# Approximate values from a learned model (not first-principles results)

compound & symmetry & theory & result \\
\hline
C4H6CoCrF5N2 & C2/c & ML-r2SCAN+rVV10 & Weiss temperature θ_W -24 K \\
Cs₂Cu₃Br₈ & C2/m & ML-r2SCAN meta-GGA & valence-band density-of-states effective mass 6.1 m_0 \\
Al₂B & R-3m & ML-r2SCAN meta-GGA & elastic modulus c33 212 GPa \\
Mg3H16Ru4C12O24 & R3 & ML-r2SCAN+rVV10 & density 2.74 g/cc \\
CaLi2Cu3 & P6/mmm & ML-r2SCAN meta-GGA & ν 0.285 \\
BaSr₂As₂ & P-3m1 & ML-r2SCAN+rVV10 & phonon zero-point energy E_ZP 19.8 meV/atom \\
Ta₈Ru & I4/mmm & ML-r2SCAN meta-GGA & T_MFA 64 K \\
In₅Sn₂Bi₄(11-2) surface & P2/m & ML-r2SCAN+rVV10 & mean tensile surface stress (τ_11 + τ_22)/2 0.53 N/m \\